Formula, Symmetry, System, Functional, Remark, Result
Y₂Ru₃, Fdd2, -, ML-r2SCAN meta-GGA, -, formation energy -0.25 eV/atom
Ba₃MoO₆, Fm3̄m, (331) facet, ML-r2SCAN meta-GGA, -, valence band maximum below the vacuum level 4.05 eV
BaMg₃TiN₄, P3̄m1, "La substitutional on Ba, in the growth that favours it most", ML-r2SCAN with HSE06 band edges, further charges may be stable, formation energy with the Fermi level at midgap -0.28 eV
Sc15Ta10Al15B2, P63/mcm, "Sc migration by the vacancy mechanism, path: the easiest", ML-r2SCAN on a learned potential's paths, -, migration barrier E_m 1.31 eV
Mg3(AlO4)2·8H2O, C2/m, -, ML-r2SCAN+rVV10, without LO-TO splitting, highest Γ-point phonon frequency 3775 cm^-1
Sc₅W, C2/m, -, ML-r2SCAN+rVV10, -, formation energy 0.09 eV/atom
Cd5Se4S, Immm, Se vacancy, ML-DD-RSH-CAM, further charges may be stable, (0/+) charge transition level above the VBM 0.98 eV
Ta4ZnSn3Ru8, P21/m, -, ML-r2SCAN meta-GGA, -, modulus of rigidity 105 GPa
CuP₆O₈(MoO₄)₂, P1̄, (001) facet, ML-r2SCAN+rVV10, -, E_surf 0.39 J m-2
β-Al₀.₅In₀.₂₅Ga₁.₂₅O₃/β-Al₁.₅In₀.₂₅Ga₀.₂₅O₃ interface (substrate: β-In₀.₂₅Ga₁.₇₅O₃(010)), -, -, an ML model of a dielectric-dependent hybrid with spin–orbit coupling, this method failed a lab check, valence-band offset (β-Al₀.₅In₀.₂₅Ga₁.₂₅O₃ minus β-Al₁.₅In₀.₂₅Ga₀.₂₅O₃) 0.29 eV
C16H11Cl4CsO6, P-1, -, ML-r2SCAN+rVV10, -, modulus of rigidity 5.6 GPa
Li₂PaTiO₆, P1̄, -, ML-r2SCAN meta-GGA, -, effective mass (holes) 2.82 m₀
Zr₂PdGa₈, P4/mmm, (113) facet, ML-r2SCAN meta-GGA, -, work function φ 4.38 eV
YCu₅(101̄0) on Ti₃InN(100), -, -, ML-r2SCAN+rVV10, this method failed a lab check, interface separation energy 2.98 J m-2
a-As₀.₀₆Te₀.₁₂Se₀.₈₂, -, -, ML-r2SCAN+rVV10, a learned potential made the glass, elastic modulus (E) 13.0 GPa
Ho₂Zn(SO₄)₂(TeO₃)₂, P1̄, -, ML-r2SCAN meta-GGA, -, clamped-ion dielectric permittivity ε(∞) 3.30
a-Si₀.₅₆Ti₀.₂B₀.₁₆Sn₀.₀₈O₁.₉₂, -, -, ML-r2SCAN meta-GGA, a learned potential made the glass, static relative permittivity 5.80
NaTaWN4, C2221, -, ML-r2SCAN meta-GGA, without LO-TO splitting, highest Γ-point phonon frequency 1056 cm^-1
Ta4Ni9Cu3, Pmm2, -, ML-DFT (PBEsol), -, estimated electronic band gap 0.00 eV
ZnSnSb₂(100) covered by VN(100), -, -, ML-r2SCAN+rVV10 with HSE06 band edges, this method failed a lab check, n-SBH 0.37 eV
"a-SiTiOxNy (Si:Ti = 93:7, O:N = 21:79)", -, -, ML-r2SCAN+rVV10, a learned potential made the glass, elastic modulus (E) 213 GPa
Rb₂LaAlHgSe₄, C2/m, -, ML-r2SCAN+rVV10, -, effective mass (holes) 1.66 m₀
U2Fe3Si, P63/mmc, "Fe and Si on each other's sites, charge: 0", ML-r2SCAN meta-GGA, -, total energy change on exchanging the positions of two nearby atoms 1.11 eV
Rb2YUAsPSe8, P2/m, -, ML-r2SCAN+rVV10, -, formation energy -1.16 eV/atom
hexagonal ZnS(0001)A [4H polytype] covered by TiAl₃(001), -, -, ML-r2SCAN+rVV10 with HSE06 band edges, this method failed a lab check, n-SBH 1.59 eV
Al₃Sr on an a-HfO₂ substrate, -, -, ML-r2SCAN meta-GGA, a learned potential made the glass; this method failed a lab check, "Φ_m,eff 3.28 eV"
Sr₈Hf₃Ga₆Ge₅Mo₆, Pmmn, (001) facet, ML-r2SCAN+rVV10, -, work function φ 2.36 eV
a-Al₀.₉Ta₀.₁O₁.₆ gate dielectric on SiGe, -, -, ML-r2SCAN with hybrid band edges, a learned potential made the glass; this method failed a lab check, conduction band offset (Al₀.₉Ta₀.₁O₁.₆ relative to SiGe) 2.09 eV
K₂Ac₂Th₃Tl₄Cu₄Se₁₄, Pc, -, ML-r2SCAN+rVV10, -, formation energy -1.34 eV/atom
R-3m NaScO2(10-14) on Amm2 BaTiO3(100), -, -, ML-r2SCAN+rVV10 with HSE06 band edges, -, valence-band offset (NaScO₂ minus BaTiO₃) -0.02 eV
BaRuO4, P21/c, -, ML-r2SCAN meta-GGA, -, bulk modulus B_0 47.9 GPa
La2BeAl2O7, P-421m, -, ML-r2SCANh, -, estimated electronic band gap 5.89 eV